hexagonal MgCu2In (P6_3/mmc) | ML-r²SCAN | intrinsic resistivity at 300 K: 6 micro-ohm cm
hexagonal CsHg3 (P6_3/mmc) | ML-r²SCAN | intrinsic resistivity at 300 K: 75 micro-ohm cm
cubic EuGe (Pm-3m) | ML-PBEsol | intrinsic resistivity at 300 K: 37 micro-ohm cm
hexagonal Lu3PtGa5 (P-62m) | ML-r²SCAN | intrinsic resistivity at 300 K: 29 micro-ohm cm